# Machine-learning estimates for possibly hypothetical materials

Crystal  Space group  Case  Method  Remark  Result
Mg2CdZnS4  I-42m, #121  N on the S site, at the chemical potential limit most favorable to the defect  ML-r2SCAN with HSE06 band edges  further charges may be stable  formation energy with Fermi level in mid gap 2.5 eV
Pr2O2(O2)  C2/m  (11-1) surface, from the bulk band edges  ML-HSE06 hybrid DFT  4f levels left out  ionization energy 6.2 eV
YbMoO4Cl  Cm, #8  -  ML-r2SCAN meta-GGA  -  formation energy -2.6 eV per atom
a-La-Ti-Y-O (cation ratio La:Ti:Y = 58:30:12)  -  -  ML-r2SCAN meta-GGA  a learned potential made the glass  static dielectric constant 24
Sr4V2ZnSO9  R-3m, #166  -  ML-r2SCAN meta-GGA  -  bulk modulus 90 GPa
InGaO3  R-3, #148  neutral vacant Ga site, under gallium-rich conditions  ML-r2SCAN meta-GGA  -  formation energy 9.8 eV
Ag5PdGa8  I-4  -  ML-HSE06 hybrid DFT  -  predicted band gap 0.0 eV
KMnTeO3  P212121, #19  (001) face  ML-r2SCAN meta-GGA  -  ionization energy 4.6 eV